Machine-learning estimates for materials that may not exist (not simulated directly):

Calculations on ZnS/Al0.875Ga0.125As0.4375Sb0.5625 on InP(001) with ML-HSE06+SOC (remark: this method failed a lab check) yield a hole barrier from the first layer into the second of -1.28 eV.
Calculations on InAs0.625P0.375/GaAs0.875Sb0.125 on GaAs0.125Sb0.875(001) with ML-HSE06+SOC (remark: this method failed a lab check) yield a hole barrier from the first layer into the second of -0.47 eV.
With ML-HSE06+SOC, we obtain for the interface of In$_{0.1875}$Ga$_{0.8125}$As$_{0.1875}$P$_{0.8125}$ with Ge on a (001) Ge substrate (remark: this method failed a lab check) a hole barrier from the first layer into the second of -0.79 eV.
Calculations on the interface of In$_{0.1875}$Al$_{0.6875}$Ga$_{0.125}$N with In$_{0.25}$Ga$_{0.75}$N on a (10−10) Al$_{0.3125}$Ga$_{0.6875}$N substrate with ML-HSE06+SOC (remark: this method failed a lab check) yield a hole barrier from the first layer into the second of -0.57 eV.
With ML-HSE06+SOC, we obtain for the interface of In$_{0.3125}$Ga$_{0.6875}$As$_{0.3125}$Sb$_{0.6875}$ with In$_{0.25}$Al$_{0.375}$Ga$_{0.375}$Sb on a (110) InAs substrate (remark: this method failed a lab check) a hole barrier from the first layer into the second of -0.09 eV.
Calculations on the interface of Si$_{0.03125}$Ge$_{0.875}$Sn$_{0.09375}$ with Si$_{0.75}$Ge$_{0.25}$ on a (001) C substrate with ML-HSE06+SOC (remark: this method failed a lab check) yield a hole barrier from the first layer into the second of 0.83 eV.
With ML-HSE06+SOC, we obtain for the interface of GaAs$_{0.25}$Sb$_{0.75}$ with In$_{0.75}$Al$_{0.25}$As on a (110) InP substrate (remark: this method failed a lab check) a hole barrier from the first layer into the second of 0.70 eV.
Calculations on the interface of Al$_{0.6875}$Ga$_{0.3125}$As$_{0.5625}$Sb$_{0.4375}$ with ZnS on a (001) CdSe substrate with ML-HSE06+SOC (remark: this method failed a lab check) yield a hole barrier from the first layer into the second of 1.10 eV.
Calculations on the interface of Al$_{0.0625}$Ga$_{0.9375}$As$_{0.5625}$Sb$_{0.4375}$ with In$_{0.5625}$Al$_{0.4375}$As$_{0.6875}$Sb$_{0.3125}$ on a (001) AlAs$_{0.8125}$Sb$_{0.1875}$ substrate with ML-HSE06+SOC (remark: this method failed a lab check) yield a hole barrier from the first layer into the second of 0.08 eV.
With ML-HSE06+SOC, we obtain for the interface of In$_{0.5625}$Ga$_{0.4375}$As$_{0.9375}$P$_{0.0625}$ with Zn$_{0.5}$Cd$_{0.5}$S$_{0.1875}$Se$_{0.375}$Te$_{0.4375}$ on a (001) AlSb substrate (remark: this method failed a lab check) a hole barrier from the first layer into the second of 0.51 eV.
Calculations on the interface of InAs$_{0.4375}$P$_{0.5625}$ with InAs on a (001) GaAs substrate with ML-HSE06+SOC (remark: this method failed a lab check) yield a hole barrier from the first layer into the second of -0.32 eV.
With ML-HSE06+SOC, we obtain for the interface of HgS$_{0.5625}$Te$_{0.4375}$ with In$_{0.875}$Ga$_{0.125}$P on a (001) InAs substrate (remark: this method failed a lab check) a hole barrier from the first layer into the second of 0.23 eV.
With ML-HSE06+SOC, we obtain for the interface of Cd$_{0.8125}$Mg$_{0.1875}$Se with In$_{0.1875}$Ga$_{0.8125}$As$_{0.0625}$Sb$_{0.9375}$ on a (001) GaSb substrate (remark: this method failed a lab check) a hole barrier from the first layer into the second of -1.59 eV.
Calculations on the interface of In$_{0.25}$Al$_{0.375}$Ga$_{0.375}$As with In$_{0.375}$Al$_{0.625}$As on a (110) InP substrate with ML-HSE06+SOC (remark: this method failed a lab check) yield a hole barrier from the first layer into the second of 0.16 eV.
With ML-HSE06+SOC, we obtain for the interface of Al$_{0.3125}$Ga$_{0.6875}$P with GaAs on a (001) In$_{0.125}$Al$_{0.8125}$Ga$_{0.0625}$As$_{0.0625}$P$_{0.9375}$ substrate (remark: this method failed a lab check) a hole barrier from the first layer into the second of -0.74 eV.
Calculations on the interface of AlP$_{0.5625}$Sb$_{0.4375}$ with Ge on a (110) GaAs substrate with ML-HSE06+SOC (remark: this method failed a lab check) yield a hole barrier from the first layer into the second of -0.73 eV.